Rough figures, taken from calculations and perturbed at random

approximate HSE06 hybrid DFT predicts that the strontium–silicon complex (Sr(Zr)–Si(Zr)) in monoclinic zirconia (remark: the host may rearrange around Si_Zr–Sr_Zr(0)) has a (0/2−) level relative to the valence band maximum of 1.3 eV.

approximate HSE06 hybrid DFT predicts that the scandium–nitrogen complex (Sc(Hf)–N(O)) in polar orthorhombic hafnium oxide in Pca21 has a (0/2−) level relative to the valence band maximum of 2.64 eV.